Machine-learning estimates, not calculations

At the ML-predicted r2SCAN+rVV10 level, hexagonal Hf (0001) deposited on rhombohedral RbSmS2 (0001) (remark: this method failed a lab check: work of separation) shows a work of separation of 0.33 J m⁻². At the ML-predicted r2SCAN+rVV10 level, orthorhombic LaScO3 (001) deposited on α-Ge3N4 (10-10) shows a work of separation of 2.28 J m⁻². At the ML-predicted r2SCAN+rVV10 level, cubic V3Ge (100) deposited on orthorhombic GeAsSe (001) (remark: this method failed a lab check: work of separation) shows a work of separation of 2.44 J m⁻². At the ML-predicted r2SCAN+rVV10 level, cubic ErAuSn (110) deposited on cubic BaO (100) shows a work of separation of 1.06 J m⁻². At the ML-predicted r2SCAN+rVV10 level, orthorhombic ZrPtGe (001) deposited on orthorhombic TlI (111) (remark: this method failed a lab check: work of separation) shows a work of separation of 1 J m⁻². According to ML-predicted r2SCAN+rVV10, cubic ZrRh3 (100) deposited on cubic GaAs (110) (remark: this method failed a lab check: work of separation) has a work of separation of 3.2 J m⁻². According to ML-predicted r2SCAN+rVV10, pyrite-type PdAs2 (111) deposited on fcc Al (100) has a work of separation of 2.24 J m⁻². At the ML-predicted r2SCAN+rVV10 level, cubic ThN (100) deposited on monoclinic Ta2Te3 (20-1) shows a work of separation of 1.3 J m⁻². According to ML-predicted r2SCAN+rVV10, CsCl-type YbIn (100) deposited on C15 ScNi2 (100) has a work of separation of 2.76 J m⁻². At the ML-predicted r2SCAN+rVV10 level, tetragonal ScPO4 (110) deposited on M'-GdTaO4 (010) shows a work of separation of 1.08 J m⁻². At the ML-predicted r2SCAN+rVV10 level, trigonal La2O3 (01-11) deposited on InSe (0001) [P6_3/mmc] shows a work of separation of 0.37 J m⁻². At the ML-predicted r2SCAN+rVV10 level, MgB2 (10−11) with a Ta (110) overlayer (remark: this method has passed no lab check, and failed one on pairs that react) shows a work of separation of 4.11 J m⁻². At the ML-predicted r2SCAN+rVV10 level, orthorhombic LaRh (001) deposited on antifluorite Rh2P (111) shows a work of separation of 2.68 J m⁻². At the ML-predicted r2SCAN+rVV10 level, Pm-3n Nb3Te(100) on P-4m2 AlInP2(001) [zincblende (100)] (remark: this method failed a lab check: work of separation) shows a work of separation of 2.62 J m⁻². At the ML-predicted r2SCAN+rVV10 level, rhombohedral HgIn (11-20) deposited on hexagonal MnAs (10-10) shows a work of separation of 1.16 J m⁻². At the ML-predicted r2SCAN+rVV10 level, tetragonal YSi2 (001) deposited on monoclinic SrNb2O6 (011) (remark: this method failed a lab check: work of separation) shows a work of separation of 0.8 J m⁻². According to ML-predicted r2SCAN+rVV10, bcc Cr (100) deposited on L21 Co2FeAl (100) has a work of separation of 4.24 J m⁻². At the ML-predicted r2SCAN+rVV10 level, C49 ZrSi2 (010) deposited on cubic Ta3Al2C (100) shows a work of separation of 4.26 J m⁻². At the ML-predicted r2SCAN+rVV10 level, P4/mmm NbIr(101) on Cmc21 Mg2PN3(100) (remark: this method failed a lab check: work of separation) shows a work of separation of 1.74 J m⁻². At the ML-predicted r2SCAN+rVV10 level, cubic TiRu (100) deposited on hexagonal SrCuAs (10-10) (remark: this method failed a lab check: work of separation) shows a work of separation of 2.01 J m⁻². At the ML-predicted r2SCAN+rVV10 level, R-3m KYS2(0001) on F-43m GaAs(111)B shows a work of separation of 0.65 J m⁻². At the ML-predicted r2SCAN+rVV10 level, P21/c Pb2O3(10-2) on Fdd2 Au2O3(010) shows a work of separation of 1.75 J m⁻². At the ML-predicted r2SCAN+rVV10 level, 1T-PtTe2 (0001) deposited on tetragonal Fe2B (101) shows a work of separation of 1.51 J m⁻². At the ML-predicted r2SCAN+rVV10 level, cubic Ba3SnO (110) deposited on rhombohedral LaCuO3 (10-14) shows a work of separation of 1.82 J m⁻².